Surrogate-model predictions

Formula, Functional, Remark, Work of separation [J m⁻²]
CoSi2 (111) [Fm-3m] with a MgCu2 (111) [Fd-3m] overlayer, ML-r2SCAN+rVV10, -, 3
Pnma NiGe(101) on P63/m LaBr3(10-10), ML-r2SCAN+rVV10, this method failed a lab check: work of separation, 0.4
NiAl(110) on Sc-ended ScB2(0001) (aluminium diboride structure), ML-r2SCAN+rVV10, "this method has passed no lab check, and failed one on pairs that react", 3.3
AlPO4 (0001) [P3_121] with a Cu3Al (001) [Pmmn] overlayer, ML-r2SCAN+rVV10, this method failed a lab check: work of separation, 1.5